Surrogate-model predictions for known or invented materials (not simulated directly):

We ran ML-DFT (r2SCAN) on cubic Ni₆Ga₂B [No. 225] and found that its formation energy is -0.30 eV/atom.
When monoclinic YNiAs₁₁ [No. 12] is calculated with ML-DFT (r2SCAN), the formation energy is -0.22 eV/atom.
When cubic PdBiF₆ [No. 225] is calculated with ML-DFT (r2SCAN), the formation energy is -1.96 eV/atom.
When triclinic Sr₂Mg₂ZnPd₃Rh [No. 1] is calculated with ML-DFT (r2SCAN), the formation energy is -0.54 eV/atom.